Machine-learned estimates follow: all values approximate what the named method would give, and none is a calculation or measurement. Some random noise has been added.

For O on the Si sublattice with a single Hf atom replacing Ge as its nearest neighbour in SiGe, ordered as zinc blende (the real alloy is random), we find the surrogate HSE06 binding energy (separated minus paired, all defects neutral) to be 3.22 eV.
The surrogate r2SCAN number for the minimum segregation energy (interface minus semiconductor interior, at the most favourable site) of Te substituting for Si located at the Si3Ge(001)/amorphous Ta0.8B0.2O2.3 boundary (remark: an idealized interface; a learned potential made the glass) is -1.2 eV.
Our surrogate r2SCAN estimate of the relaxed separation work (lower of the values for leaving the impurity on the film or on the substrate) for Au(111) on TiO2-ended SrTiO3(001) (cubic perovskite structure) with an amount of Cl equivalent to 0.17 ML between them (remark: not checked against measurements) is 0.0 J/m2.
The table lists the surrogate HSE06 defect-pair binding energy for the Fe_i defect paired with a substitutional P atom at nearest-neighbour distance in silicon (remark: all defects neutral) as 0.8 eV.
The surrogate HSE06 data give the binding energy (separated minus paired, all defects neutral) for InP with the Fe_i defect sitting right next to a single Re atom replacing In as about 1.2 eV.
Using surrogate r2SCAN+rVV10, we find that the work of separation after relaxation for the K(110)/tungsten carbide-type MoC(10-11) boundary decorated with 9.1 atoms/nm² of N (remark: this method has passed no lab check, and failed one on pairs that react) is 2.1 J/m2.
In the surrogate r2SCAN+rVV10 description of the Ca(111)/N-ended Ta2N(11-21) (ε-Fe2N structure) boundary decorated with 2.9 Cr atoms per square nanometre (remark: this method has passed no lab check, and failed one on pairs that react), the relaxed work of separation (cost per unit area of detaching the film, with the impurity on the more favourable face) is 1.9 J/m².
The predicted minimum segregation energy (interface minus semiconductor interior, at the most favourable site) for Nb at an interstitial site located at the Si(111)/Pt2Sn3 boundary (remark: an idealized interface), using surrogate r2SCAN, is -2.31 eV.
Within the surrogate HSE06 approximation, the complex binding energy (sum of the two neutral formation energies minus that of the neutral pair) for Mo at an interstitial site and interstitial F on neighbouring sites in θ-Al2O3 takes the value 5.28 eV.
